β-Ga1.75In0.25O3/β-Al0.25In0.25Ga1.5O3 heterojunction, strained to β-Al0.5Ga1.5O3 (010) by an ML model of a dielectric-dependent hybrid + SOC (remark: this method failed a lab check) -> VBM of β-In0.25Ga1.75O3 relative to β-Al0.25In0.25Ga1.5O3 0.0 eV
β-AlGaO3/β-Ga2O3 on β-Al1.5In0.25Ga0.25O3(001) by an ML model of a dielectric-dependent hybrid + SOC (remark: this method failed a lab check) -> VBM of β-AlGaO3 relative to β-Ga2O3 -0.1 eV
AgTaO3/Pb0.5Ba0.5HfO3 heterojunction, strained to BaSnO3 (001) by an ML model of a dielectric-dependent hybrid + SOC (remark: this method failed a lab check) -> VBM of AgTaO3 relative to Ba0.5Pb0.5HfO3 0.1 eV
Ca0.5Pb0.5Zr0.5Sn0.5O3/KNbO3 heterojunction, strained to SrTiO3 (001) by an ML model of a dielectric-dependent hybrid + SOC (remark: this method failed a lab check) -> VBM of Ca0.5Pb0.5Zr0.5Sn0.5O3 relative to KNbO3 1.0 eV